Compound	Symmetry	Theory	Birefringence value (Δn) at λ = 589 nm
RbTe<sub>2</sub>S<sub>4</sub>	#2	ML-r²SCAN+rVV10 shifted to the HSE06 gap	1.3
Cs<sub>2</sub>MgVCl<sub>6</sub>	#164	ML-r²SCAN+U+rVV10 shifted to the HSE06 gap	0.018
Sr3Fe10SnO20	C2/m	ML-r²SCAN+U shifted to the HSE06 gap	0.06
Rb<sub>3</sub>La<sub>2</sub>AuS<sub>4</sub>	#10	ML-r²SCAN shifted to the HSE06 gap	0.4
Li<sub>2</sub>ZnBr<sub>2</sub>Cl<sub>2</sub>	#2	ML-r²SCAN+rVV10 shifted to the HSE06 gap	0.05
CrPuSbO6	P42nm	ML-r²SCAN+U shifted to the HSE06 gap	0.12
CsCaInCl6	P312	ML-r²SCAN+rVV10 shifted to the HSE06 gap	0.007
Ca<sub>2</sub>YFeO<sub>6</sub>	#139	ML-r²SCAN+U shifted to the HSE06 gap	0.18
Fr2FeBr2F2	C2/m	ML-r²SCAN+U shifted to the HSE06 gap	0.06
ThO2	Pca21	ML-r²SCAN shifted to the HSE06 gap	0.03
Ca2Si4GeS5	I-4	ML-r²SCAN shifted to the HSE06 gap	0.3
Ba<sub>4</sub>TiIr<sub>2</sub>O<sub>10</sub>	#36	ML-r²SCAN shifted to the HSE06 gap	0.6
C<sub>19</sub>Li<sub>12</sub>N<sub>2</sub>O<sub>2</sub>	#20	ML-r²SCAN+rVV10 shifted to the HSE06 gap	0.7
LiB<sub>2</sub>O<sub>2</sub>N	#119	ML-r²SCAN shifted to the HSE06 gap	0.04
In<sub>4</sub>TiO<sub>8</sub>	#12	ML-r²SCAN shifted to the HSE06 gap	0.11
C₂H₆AsONSCl₂	P1̄, #2	ML-r²SCAN+rVV10 shifted to the HSE06 gap	0.20